| Compound | Space group | Functional | Result |
|---|---|---|---|
| perovskite samarium manganite | - | ML-r2SCAN+U | heat of formation -3.02 eV atom⁻¹ |
| AgIn2SbTe2 | I-4m2 | ML-r2SCAN | isotopically pure average lattice thermal conductivity at room temperature (r2SCAN, BTE) 2.52 W m⁻¹ K⁻¹ |